{"compound": "(La,Pb)Ox-inserted amorphous SiO2/HfO2 (inserted cations: 75% La, 25% Pb)", "method": "ML-r2SCAN", "remark": "a learned potential made the glass; this method failed a lab check; the HfO2 is largely crystalline", "ΔVT [V]": -0.74}
{"compound": "glassy B0.84H0.16 (2.653 g/cm3)", "method": "ML-r2SCAN+rVV10", "remark": "a learned potential made the glass", "E_form [eV/atom]": 0.2}
{"compound": "inverse weberite ZnFeF5·2H2O", "method": "ML-r2SCAN+U and HSE06", "static k value": 8}
{"compound": "Ca4Ga6O12S(201) surface", "space_group": "C2", "method": "ML-r2SCAN", "ionization energy [eV]": 5.3}